A fitted model's guesses for known or invented materials (not calculations):

When the junction between AlAs and In0.5625Al0.25Ga0.1875As0.8125P0.1875, (001) orientation, at the in-plane lattice constant of Si0.9375Sn0.0625 is calculated with ML-HSE06+SOC (remark: this method failed a lab check), the conduction band discontinuity ΔE_c (positive if higher in In0.5625Al0.25Ga0.1875As0.8125P0.1875) is -0.1 eV.
When K(110) on Ga2O3(01−12) (corundum type) is calculated with ML-r2SCAN+rVV10 (remark: this method failed a lab check), the work of separation is 1.1 J m⁻².